Estimated by a model fitted to DFT

With ML-r2SCAN+rVV10, we obtain for Fm-3m Pt(111) on Fm-3m Pd(100) a work of separation of 3.7 J m-2.

Calculations on the OsO$_{2}$(110)–Sc(0001) interface with ML-r2SCAN+rVV10 (remark: this method has passed no lab check, and failed one on pairs that react) yield a work of separation of 5.6 J m-2.

With ML-r2SCAN+rVV10, we obtain for NbN(10$\bar{1}$0) [P$\bar{6}$m2]/Pt$_{2}$Te$_{3}$(0001) [R$\bar{3}$m] a work of separation of 0.4 J m-2.

Calculations on LaH$_{2}$(110) [Fm$\bar{3}$m]/TiIr$_{3}$(110) [Pm$\bar{3}$m] with ML-r2SCAN+rVV10 yield a work of separation of 3.7 J m-2.

Calculations on RbSmS$_{2}$(0001) [R$\bar{3}$m]/NaBr(100) [Fm$\bar{3}$m] with ML-r2SCAN+rVV10 yield a work of separation of 0.2 J m-2.

Calculations on AlInAs$_{2}$(001) [P$\bar{4}$m2] [zincblende (100)]/SnF$_{4}$(001) [I4/mmm] with ML-r2SCAN+rVV10 yield a work of separation of 0.6 J m-2.

Calculations on the C-terminated Ti$_{3}$AlC(111)–AgMg(110) interface with ML-r2SCAN+rVV10 (remark: this method has passed no lab check, and failed one on pairs that react) yield a work of separation of 2.8 J m-2.

Calculations on V$_{3}$B$_{4}$(112) [Immm]/Ba$_{2}$ZrO$_{4}$(001) [I4/mmm] with ML-r2SCAN+rVV10 (remark: this method failed a lab check: work of separation) yield a work of separation of 1 J m-2.